# Predictions of a model fitted to DFT

We ran ML-r²SCAN+rVV10 on berlinite-structured GaPO4(01−12) with a Ni(111) overlayer (remark: this method failed a lab check) and found that its work of interfacial separation per unit area is 1.11 J/m2.
We ran ML-r²SCAN on Ti4Pd5Zn (P4/mmm) and found that its plasma energy ħω_p is 4.33 eV.
We ran ML-r²SCAN+rVV10 on a film of Fd-3m LaPt2(110) on Im-3 IrP3(110) (remark: this method failed a lab check) and found that its interface separation energy is 3.04 J/m2.
We ran ML-r²SCAN on the a-SiO2/a-HfO2 heterostructure with a ternary oxide interlayer of 50 cation% In and 50 cation% Nb at a cation sheet density of 10.9×10¹⁴ cm⁻² (remark: a learned potential made the glass; this method failed a lab check; the HfO2 is largely crystalline) and found that its threshold voltage shift is -0.139 V.
We ran ML-r²SCAN on GaZrSbO6 (P42nm) (at 300 K) and found that its lattice thermal conductivity without isotope scattering is 10.6 W/(m K).
When a (11-2) slab of Cr2Ge (C2/m) is calculated with ML-RPBE, the adsorption energy of atomic hydrogen at the GGA-RPBE level is -0.37 eV.
We ran ML-r²SCAN+U on NiW3P6O24 (P1) and found that its E_f is -2.30 eV/atom.
We ran ML-HSE06 with spin–orbit coupling on an Al0.4375Ga0.5625As0.5Sb0.5/In0.8125Al0.1875As0.375P0.625 heterostructure (substrate: InP(001)) (remark: this method failed a lab check) and found that its valence band offset (first layer relative to the second layer) is 0.55 eV.